Machine-learning estimates, not calculations

Task: estimate the ML-predicted HSE06 result for Mn at an interstitial site and the Ga_Si substitutional defect side by side in 4H-SiC.
Answer: fixed-charge binding energy (q = +2) 1.66 eV

Task: estimate the ML-predicted HSE06 result for a complex of a single K atom replacing Hf and N on the O sublattice at nearest-neighbour separation in polar orthorhombic HfO2.
Answer: binding energy with the Fermi level at the host's own trapped hole's level 0.51 eV